ML estimates for real and hypothetical materials.

formula; symmetry; case; functional; IP [eV]
monoclinic Na4MnTeO6; C2, #5; (132) slab, from the bulk band edges; ML-HSE06; 4.54
monoclinic Bi3SbS6; P2_1/m, #11; (10-1) slab, from the bulk band edges; ML-HSE06; 5.77
Sr2TiGa8O16; P63/m; (10-10) surface, from the bulk band edges; ML-HSE06; 7.84
monoclinic Cu4MnSi2S7; C2, #5; (021) slab, from the bulk band edges; ML-r²SCAN+rVV10; 5.55
LiSr2SiO4F; P21/m; (100) surface, from the bulk band edges; ML-r2SCAN; 5.49
tetragonal ordered CdZr0.75Ti0.25O3; I4mm, #107; (110) slab, from the bulk band edges; ML-r2SCAN; 6.21
MgB2C4; C2/c; (110) surface, from the bulk band edges; ML-HSE06; 4.32
monoclinic barium protactinium oxide BaPa2O6; C2/m, #12; (310) slab, from the bulk band edges; ML-r2SCAN; 6.16
BaCN2; Pnma; (102) surface, from the bulk band edges; ML-r2SCAN; 4.37
orthorhombic lithium tetrahydrogallate (LiGaH4); Pnma, #62; (013) slab, from the bulk band edges; ML-r2SCAN; 7.36
triclinic FrBe4As3P; P-1, #2; (010) slab, from the bulk band edges; ML-HSE06; 3.30
trigonal BaGa2Si2O8; P-3, #147; (120) slab, from the bulk band edges; ML-r2SCAN; 7.83
monoclinic C12H9CoO4; C2/c, #15; (110) slab, from the bulk band edges; ML-r²SCAN+rVV10; 5.39
triclinic Rb3Li13Cd3I17Cl9; P-1, #2; (113) slab, from the bulk band edges; ML-r²SCAN+rVV10; 6.25
Li6PuO6; R-3m; (10-17) surface, from the bulk band edges; ML-r²SCAN+U; 4.54
RbClO3; Pnma; (010) surface, from the bulk band edges; ML-r2SCAN; 7.03
tetragonal magnesium manganese hydride Mg2MnH7; P4_2nm, #102; (100) slab, from the bulk band edges; ML-HSE06; 5.98
tetragonal ordered MgTe0.5Se0.5; I-42d, #122; (110) slab, from the bulk band edges; ML-HSE06; 6.48
C14H8N6O4Pb; Fdd2; (100) surface, from the bulk band edges; ML-r2SCAN; 6.23
tetragonal Li2SrGeS4; I-42m, #121; (110) slab, from the bulk band edges; ML-r2SCAN; 5.19
orthorhombic NaAlSe2O6; Fdd2, #43; (010) slab, from the bulk band edges; ML-HSE06; 8.28
rhombohedral lithium yttrium titanium sulfide Li3Y3TiS8; R-3m, #166; (11-20) slab, from the bulk band edges; ML-HSE06; 5.99
cubic potassium aluminum sulfide KAl5S8; I-43m, #217; (110) slab, from the bulk band edges; ML-r²SCAN+rVV10; 6.55
triclinic Pt(PO4)F; P-1, #2; (001) slab, from the bulk band edges; ML-r²SCAN+U; 8.72
orthorhombic MgFeOTe; Pnma, #62; (010) slab, from the bulk band edges; ML-r2SCAN; 4.18
trigonal yttrium sesquioxide (Y2O3); P-3m1, #164; (10-11) slab, from the bulk band edges; ML-HSE06; 6.79
trigonal nickel iron chloride NiFe2Cl6; P-3m1, #164; (0001) slab, from the bulk band edges; ML-HSE06; 7.19
orthorhombic lanthanum vanadium selenide LaVSe4; Cmcm, #63; (131) slab, from the bulk band edges; ML-r2SCAN; 5.83
SrLaCuO3; R-3; (0001) surface, from the bulk band edges; ML-r²SCAN+rVV10; 3.49
orthorhombic tritantalum pentanitride; -; (110) slab, from the bulk band edges; ML-r2SCAN; 5.87
orthorhombic Sr4P2O; Cmce, #64; (041) slab, from the bulk band edges; ML-HSE06; 2.68
GaZrSbO6; P42nm; (110) surface, from the bulk band edges; ML-r2SCAN; 7.99